Estimated by a model fitted to DFT

{"formula": "corundum-type Mg₄Nb₂O₉ (0001)/tetragonal zirconia (001) stack", "xc": "ML-estimated r²SCAN+rVV10", "work of separation [J/m^2]": 1.22}
{"formula": "orthorhombic barium iodide (001)/hexagonal beryllium oxide (0001)A stack", "xc": "ML-estimated r²SCAN+rVV10", "work of separation [J/m^2]": 0.54}
{"formula": "trigonal thulium oxysulfide (01-11)/cubic lithium chloride (100) stack", "xc": "ML-estimated r²SCAN+rVV10", "work of separation [J/m^2]": 0.63}
{"formula": "cubic cesium bromide (110)/monoclinic manganese phosphorus trisulfide (001) stack", "xc": "ML-estimated r²SCAN+rVV10", "work of separation [J/m^2]": 0.22}
{"formula": "bcc vanadium (100)/chalcopyrite silver aluminum telluride (110) stack", "xc": "ML-estimated r²SCAN+rVV10", "remark": "this method failed a lab check: work of separation", "work of separation [J/m^2]": 2.17}
{"formula": "hexagonal zinc (10-10)/tetragonal zirconium dihydride (112) stack", "xc": "ML-estimated r²SCAN+rVV10", "work of separation [J/m^2]": 2.17}
{"formula": "hexagonal carbon (0001)/trigonal CaZn₂As₂ (0001) stack", "xc": "ML-estimated r²SCAN+rVV10", "remark": "this method failed a lab check: work of separation", "work of separation [J/m^2]": 0.35}
{"formula": "cubic PtSn₂ (110)/cubic indium antimonide (110) stack", "xc": "ML-estimated r²SCAN+rVV10", "remark": "this method failed a lab check: work of separation", "work of separation [J/m^2]": 1.02}
{"formula": "α2-Ti₃Al (10-10)/fcc rhodium (100) stack", "xc": "ML-estimated r²SCAN+rVV10", "work of separation [J/m^2]": 5.89}
{"formula": "B2 HoRh (110)/cubic cesium auride (110) stack", "xc": "ML-estimated r²SCAN+rVV10", "remark": "this method failed a lab check: work of separation", "work of separation [J/m^2]": 1.12}
{"formula": "cubic barium fluoride (111)/orthorhombic tin sesquisulfide (001) stack", "xc": "ML-estimated r²SCAN+rVV10", "work of separation [J/m^2]": 0.3}
{"formula": "hexagonal hafnium (0001)/B2 YAg (100) stack", "xc": "ML-estimated r²SCAN+rVV10", "work of separation [J/m^2]": 2.76}